At the ML-r²SCAN level, non-crystalline Si-B-Sr-O (cation ratio Si:B:Sr = 56:34:10) (remark: a learned potential made the glass) shows a dielectric constant κ (static) of 4.79.
According to ML-r²SCAN, amorphous Sn56Hf37B7 oxide (remark: a learned potential made the glass) has a dielectric constant κ (static) of 15.4.
According to ML-r²SCAN, non-crystalline Si-Al-Y-B-O (cation ratio Si:Al:Y:B = 34:30:29:7) (remark: a learned potential made the glass) has a dielectric constant κ (static) of 9.0.
According to ML-r²SCAN, amorphous Ge36Lu41S23 (remark: a learned potential made the glass) has a dielectric constant κ (static) of 17.9.
At the ML-r²SCAN level, non-crystalline Te-Sn-Al-Zn-O (cation ratio Te:Sn:Al:Zn = 63:17:10:10) (remark: a learned potential made the glass) shows a dielectric constant κ (static) of 16.6.
According to ML-r²SCAN, non-crystalline Bi-Zr-Ta-O (cation ratio Bi:Zr:Ta = 47:27:26) (remark: a learned potential made the glass) has a dielectric constant κ (static) of 25.2.
According to ML-r²SCAN, non-crystalline In-Al-Sn-Si-O (cation ratio In:Al:Sn:Si = 40:27:21:12) (remark: a learned potential made the glass) has a dielectric constant κ (static) of 12.2.
At the ML-r²SCAN level, amorphous Si73Li15W12 oxide (remark: a learned potential made the glass) shows a dielectric constant κ (static) of 5.03.
At the ML-r²SCAN level, non-crystalline Si$_{22.1}$Y$_{12}$Al$_{2.2}$O$_{60.6}$N$_{3.2}$ (remark: a learned potential made the glass) shows a dielectric constant κ (static) of 8.7.
At the ML-r²SCAN level, amorphous Nb61Mg24Zr15 oxide (remark: a learned potential made the glass) shows a dielectric constant κ (static) of 20.8.
At the ML-r²SCAN level, non-crystalline Sn-Zn-In-Hf-O (cation ratio Sn:Zn:In:Hf = 72:13:10:5) (remark: a learned potential made the glass) shows a dielectric constant κ (static) of 15.1.
At the ML-r²SCAN level, non-crystalline (B$_{0.58}$La$_{0.22}$Lu$_{0.2}$)$_2$O$_3$ (remark: a learned potential made the glass) shows a dielectric constant κ (static) of 10.9.
According to ML-r²SCAN, amorphous Hf48Cu21Al19La12 oxynitride with 29% N (remark: a learned potential made the glass) has a dielectric constant κ (static) of 19.5.
At the ML-r²SCAN level, non-crystalline Si-Te (43 at.% Te, balance Si) (remark: a learned potential made the glass) shows a dielectric constant κ (static) of 12.4.
According to ML-r²SCAN, amorphous Hf81Si14Al5 oxide (remark: a learned potential made the glass) has a dielectric constant κ (static) of 15.9.
According to ML-r²SCAN, non-crystalline Si$_{22.3}$Y$_{15.8}$B$_{2.4}$O$_{33.8}$N$_{25.5}$ (remark: a learned potential made the glass) has a dielectric constant κ (static) of 12.0.
According to ML-r²SCAN, non-crystalline Ga-Sn-O (cation ratio Ga:Sn = 86:14) (remark: a learned potential made the glass) has a dielectric constant κ (static) of 11.9.
According to ML-r²SCAN, non-crystalline Se-Hf-As (37 at.% Hf and 15 at.% As, balance Se) (remark: a learned potential made the glass) has a dielectric constant κ (static) of 18.4.
According to ML-r²SCAN, non-crystalline Hf-Lu-O (cation ratio Hf:Lu = 60:40) (remark: a learned potential made the glass) has a dielectric constant κ (static) of 17.4.
At the ML-r²SCAN level, a-Ni-Ta (48 at.% Ta, balance Ni, mass density 1.691 g cm⁻³) (remark: a learned potential made the glass) shows a dielectric constant κ (static) of 17.3.
At the ML-r²SCAN level, non-crystalline Zr$_{20.6}$Al$_{16.9}$O$_{54.4}$N$_{8.1}$ (remark: a learned potential made the glass) shows a dielectric constant κ (static) of 18.0.
At the ML-r²SCAN level, non-crystalline P-Si-Al-Ba-O (cation ratio P:Si:Al:Ba = 46:30:18:6) (remark: a learned potential made the glass) shows a dielectric constant κ (static) of 4.84.
According to ML-r²SCAN, non-crystalline Sb-Ge-In (37 at.% Ge and 21 at.% In, balance Sb) (remark: a learned potential made the glass) has a dielectric constant κ (static) of 32.0.
At the ML-r²SCAN level, non-crystalline W$_{18.5}$Al$_{15.1}$O$_{43.2}$N$_{23.2}$ (remark: a learned potential made the glass) shows a dielectric constant κ (static) of 12.6.